These calculated values have been blurred a little, so none is exact.

Q: What is the approximate HSE06 conduction-band edge of InAs above that of GaSb for the junction between the InAs layer and the underlying (001)-oriented GaSb? A: about -0.90 eV.
Q: What is the approximate HSE06 conduction-band edge of Si above that of Si₀.₇₅Ge₀.₂₅ for the interface of Si on Si0.75Ge0.25(001) (remark: the alloy is an ordered stand-in)? A: about -0.07 eV.
The entry for the junction between the Al₀.₅Ga₀.₅As layer and the underlying (001)-oriented GaAs records the approximate r²SCAN conduction-band edge of Al₀.₅Ga₀.₅As above that of GaAs as about 0.3 eV.
We report the approximate HSE06 conduction-band edge of Ge above that of Si₀.₂₅Ge₀.₇₅ for the interface of Ge on Si0.25Ge0.75(001) (remark: the alloy is an ordered stand-in) as 0.11 eV.
The conduction-band edge of In₀.₂₅Ga₀.₇₅N above that of GaN for the junction between the In₀.₂₅Ga₀.₇₅N layer and the underlying (0001)-oriented GaN, according to approximate HSE06, is about -0.63 eV.
Checked the approximate r²SCAN conduction-band edge of Si₀.₇₅Ge₀.₂₅ above that of Si for the heterojunction formed by Si₀.₇₅Ge₀.₂₅ on (110)-oriented Si (remark: the alloy is an ordered stand-in) and got -0.1 eV.
Approximate HSE06 predicts the conduction-band edge of Ge above that of Si for the interface of germanium grown on (110) silicon to be about 0.09 eV.
Note that the approximate HSE06 conduction-band edge of Si₀.₇₅Ge₀.₂₅ above that of Si for the interface of Si0.75Ge0.25 on Si(001) (remark: the alloy is an ordered stand-in) is about -0.13 eV.
Property: conduction-band edge of InAs above that of GaSb; system: the junction between the InAs layer and the underlying (001)-oriented GaSb; approximate HSE06 value: -0.97 eV.
The approximate r²SCAN data give the conduction-band edge of In₀.₅Ga₀.₅P above that of GaAs for the junction between the In₀.₅Ga₀.₅P layer and the underlying (001)-oriented GaAs as 0.20 eV.
The short answer is that the approximate HSE06 conduction-band edge of Al₀.₅Ga₀.₅As above that of GaAs for the junction between the Al₀.₅Ga₀.₅As layer and the underlying (001)-oriented GaAs is about 0.13 eV.
Entry for the heterojunction formed by GaAs on (110)-oriented Ge: approximate HSE06 conduction-band edge of GaAs above that of Ge = 0.18 eV.
Within the approximate r²SCAN approximation, the conduction-band edge of Al₀.₂₅Ga₀.₇₅N above that of GaN for the junction between the Al₀.₂₅Ga₀.₇₅N layer and the underlying (0001)-oriented GaN takes the value 0.28 eV.
Going by approximate HSE06, the conduction-band edge of In₀.₅Ga₀.₅P above that of GaAs for the junction between the In₀.₅Ga₀.₅P layer and the underlying (001)-oriented GaAs should be about 0.23 eV.
As for the junction between the InAs layer and the underlying (001)-oriented GaSb, the conduction-band edge of InAs above that of GaSb with approximate r²SCAN comes out at -0.8 eV.
System: the interface of Si0.5Ge0.5 on Si(111) (remark: the alloy is an ordered stand-in); functional: approximate r²SCAN; conduction-band edge of Si₀.₅Ge₀.₅ above that of Si: about 0.04 eV.
For the interface of germanium grown on (110) silicon, the conduction-band edge of Ge above that of Si expected from approximate HSE06 is about -0.06 eV.
